Estimates only: a machine-learned model predicted what each named method would give, and no value below is a calculation or measurement. Some random noise has been added.

Modelling Si containing one Pd atom in an interstitial position attached to the vacancy-dopant cluster PV (remark: all defects neutral) with ML-estimated HSE06, one finds that the binding energy of the added interstitial is about 4.1 eV.
ML-estimated r2SCAN puts the work of separation for a layer of TiN(001) on a substrate of ThO2(111) (fluorite structure) with C impurities at 4.2e14 cm⁻² sandwiched between them (remark: not checked against measurements) at 0.73 J/m2.
The short answer is that the ML-estimated HSE06 pair binding energy (neutral charge states, negative if unbound) for Ca at a site normally held by Ge in the first coordination shell of Br at a site normally held by Ge in SiGe (F-43m) is about 1.9 eV.
This section concerns a complex of one Sb atom in place of a host Sr atom and a vacancy left by a missing Ti atom at nearest-neighbour separation in SrTiO3 (remark: all defects neutral), whose pairwise binding energy in ML-estimated HSE06 is 4.77 eV.
Q: What is the ML-estimated HSE06 pairing energy (isolated neutral defects minus neutral pair, positive if bound) for a complex of substitutional Be on the Ga site and an interstitial B atom at nearest-neighbour separation in wurtzite GaN? A: 4.37 eV.
In ML-estimated HSE06, the pair binding strength (energy by which the neutral pair lies below its separate neutral constituents) associated with W substituting for Si and the Sr_Ge substitutional defect side by side in SiGe, ordered as zinc blende (the real alloy is random) is about 2.5 eV.
Turning to an interface holding 1.2e15 H atoms per square centimetre between CoAl(110) and C54-type TiSi2(111) (remark: this method has passed no lab check, and failed one on pairs that react), the ML-estimated r2SCAN+rVV10 relaxed separation energy per unit area amounts to 1.7 J/m².
What does ML-estimated HSE06 give for the pair dissociation energy (energy needed to split the neutral pair into isolated neutral defects) of P on the O sublattice directly beside the Br_O substitutional defect in polar orthorhombic HfO2? 2.9 eV.
For the 1NN complex of the S_i defect with a single B atom replacing Ge in SiGe (F-43m), the neutral-pair binding energy expected from ML-estimated HSE06 is 1.2 eV.
We report the ML-estimated r2SCAN+rVV10 work of adhesion (energy per area to part the interface into relaxed surfaces, leaving the impurity where the energy is lower) for VN(001) (rock salt structure) covered first with S at 1.12 monolayer coverage and then with Sn(100) (remark: this method has passed no lab check, and failed one on pairs that react) as 0.99 J/m2.
The ML-estimated r2SCAN number for the impurity-modified work of separation of the Cu(111)-on-MoSi-ended A15-type Mo3Si(001) interface carrying 0.65 ML of Ti (remark: not checked against measurements) is about 2.8 J/m².
The ML-estimated r2SCAN functional places the dopant segregation energy for an interstitial Zn atom at the interface between amorphous Sn0.6Zn0.4O1.6 and Si(001) (remark: an idealized interface; a learned potential made the glass) at -2.2 eV.
Estimated pair dissociation energy (energy needed to split the neutral pair into isolated neutral defects) for the 1NN complex of the Fe_Zr substitutional defect with interstitial Zn in ZrSiO4 (I41/amd) (ML-estimated HSE06): 6.29 eV.
The short answer is that the ML-estimated HSE06 association energy (energy released on pairing, with all species neutral) for Re at a site normally held by Si and one In atom in place of a host Ge atom on neighbouring sites in SiGe, ordered as zinc blende (the real alloy is random) is 0.09 eV.
